Estimates from a network trained on simulations for possibly hypothetical materials

At the ML-r2SCAN+rVV10 level, Ag4CdP12 (Pbcn) shows a predicted band gap of 0.86 eV.
At the ML-r²SCAN level, LaRuSbY3 (C2/c) shows a predicted band gap of 0.00 eV.
According to ML-r2SCAN+rVV10, BiCl7Mn (P2_1/c) has a predicted band gap of 1.02 eV.
According to ML-r²SCAN, Li2N5Ti2V (Cmc2_1) has a predicted band gap of 1.01 eV.
According to ML-r²SCAN, MoN12Na3W7 (C2/m) has a predicted band gap of 0.00 eV.
At the ML-r2SCAN+rVV10 level, Cs2SnTe3 (P21/c) shows a predicted band gap of 1.31 eV.
According to ML-r²SCAN, Ca14Zr8Ni3N20 (P4/nmm) has a predicted band gap of 0.00 eV.
According to ML-r²SCAN, Mo3Nd4O24W3 (P-1) (remark: 4f levels left out) has a predicted band gap of 3.64 eV.
At the ML-r2SCAN+rVV10 level, FH6O2Y (Pnma) shows a predicted band gap of 5.57 eV.
At the ML-r2SCAN+rVV10 level, Cs3KRb2Li6I12 (P-1) shows a predicted band gap of 4.42 eV.
At the ML-r2SCAN+rVV10 level, Br2Cl6GeMnNa4 (Pm) shows a predicted band gap of 3.15 eV.
At the ML-r2SCAN+rVV10 level, CaGe3 (Pm-3m) shows a predicted band gap of 0.00 eV.